Surrogate-model predictions

With ML-r2SCAN+rVV10, we obtain for the Cs2S(101)/SrSb2O6(10-11) interface a work of separation (WoS) of 0.47 J/m^2.

With ML-r2SCAN+rVV10, we obtain for Pmn21 WTe2(001) on I4/mmm Th2N2Te(101) (remark: this method failed a lab check: work of separation) a work of separation (WoS) of 0.56 J/m^2.

With ML-r2SCAN+rVV10, we obtain for C2221 Y3TaO7(110) on R-3m Bi2Te2S(0001) a work of separation (WoS) of 0.37 J/m^2.

With ML-r2SCAN+rVV10, we obtain for the Pd(111)/Ta2Si(101) interface a work of separation (WoS) of 4.81 J/m^2.

Calculations on the Tm(0001)/ThGe(100) interface with ML-r2SCAN+rVV10 yield a work of separation (WoS) of 2.39 J/m^2.

With ML-r2SCAN+rVV10, we obtain for the Zr2Ni(211)/AlTaO4(010) interface (remark: this method failed a lab check: work of separation) a work of separation (WoS) of 2.34 J/m^2.

With ML-r2SCAN+rVV10, we obtain for the Os(0001)/ScPt3(111) interface a work of separation (WoS) of 5.24 J/m^2.

Calculations on the MnGa(001)/CoAl(110) interface with ML-r2SCAN+rVV10 yield a work of separation (WoS) of 4.04 J/m^2.

With ML-r2SCAN+rVV10, we obtain for P63/mcm Nb5N6(0001) on P42/nmc HfO2(100) (remark: this method failed a lab check: work of separation) a work of separation (WoS) of 2.1 J/m^2.

With ML-r2SCAN+rVV10, we obtain for P-6m2 MoP(10-11) on P4/mmm NbRu(111) a work of separation (WoS) of 4.28 J/m^2.

Calculations on the Nb(110)/Ta2O5(111) interface with ML-r2SCAN+rVV10 (remark: this method failed a lab check: work of separation) yield a work of separation (WoS) of 2.41 J/m^2.

With ML-r2SCAN+rVV10, we obtain for Fm-3m HfC(100) on Cmcm LaRh(010) a work of separation (WoS) of 1.65 J/m^2.

With ML-r2SCAN+rVV10, we obtain for the TmMg(100)/TiN(100) interface a work of separation (WoS) of 2.1 J/m^2.

Calculations on La(001) on BaO(110) (rock salt structure) with ML-r2SCAN+rVV10 (remark: this method failed a lab check: a work of adhesion's change between two substrates) yield an interfacial cleavage energy of 1.44 J/m^2.

With ML-r2SCAN+rVV10, we obtain for the SrMg(111)/InGaO3(0001) interface (remark: this method failed a lab check: work of separation) a work of separation (WoS) of 2.57 J/m^2.

Calculations on the KYS2(10-14)/Bi2O2Se(103) interface with ML-r2SCAN+rVV10 yield a work of separation (WoS) of 0.98 J/m^2.